Estimated by a model fitted to DFT

Formula & Method & Remark & Work of separation [J/m²] \\
\hline
cubic CdS (100)/cubic CuI (100) junction & surrogate r2SCAN+rVV10 & - & 1.2 \\
Re (0001)/Ta$_{3}$N$_{5}$ (001) junction & surrogate r2SCAN+rVV10 & this method failed a lab check: work of separation & 2.9 \\
Nb$_{2}$AlC (0001)/TaB$_{2}$ (10-11) junction & surrogate r2SCAN+rVV10 & - & 5 \\
PtAl (100)/Ta$_{2}$Se (001) junction & surrogate r2SCAN+rVV10 & - & 1 \\
ZnSiO$_{3}$ (100)/CaAl$_{4}$O$_{7}$ (100) junction & surrogate r2SCAN+rVV10 & - & 1.6 \\
Fddd RuAl2(101) on Pnma LaBO3(100) & surrogate r2SCAN+rVV10 & - & 1.7 \\
Hf (0001)/HfN (001) stack & surrogate r2SCAN+rVV10 & this method has passed no lab check, and failed one on pairs that react & 3 \\
Mo$_{5}$Si$_{3}$ (110)/ZnSnAs$_{2}$ (110) junction & surrogate r2SCAN+rVV10 & this method failed a lab check: work of separation & 2.6 \\